Output of a DFT surrogate for real and hypothetical materials

formula & functional & remark & estimated gap with tail states [eV] \\
\hline
Si$_{23.1}$Ta$_{7}$Y$_{4.9}$O$_{53.4}$N$_{11.7}$ glass & ML-r2SCAN meta-GGA & a learned potential made the glass & 3.0 \\
Si$_{20.9}$Al$_{13.6}$Y$_{5.6}$O$_{38.3}$N$_{21.6}$ glass & ML-HSE06 hybrid DFT & a learned potential made the glass & 4.4 \\